Estimates, from a fitted model

Columns: ML-estimated elastic constant C11 [GPa]; ML-estimated melting point [K]; ML-estimated formation enthalpy [eV/atom]
Co₀.₉Fe₀.₁ 250 1671 -0.03
Ne0.85Ir0.15 7.7 78.0 -0.87
GdKO₂ 180 2126 -3.00
Sr2Ca2P2O 130 1779 -1.87
Sr0.25Ba0.75S 90 2186 -2.40
KCl₀.₃₈Br₀.₆₂ 37 968 -2.13
cubic Bi₅La₃S₁₂ [#217] 70 1362 -1.11
Ag₁.₅₁₃K₀.₂₆₇Se 63 1078 -0.35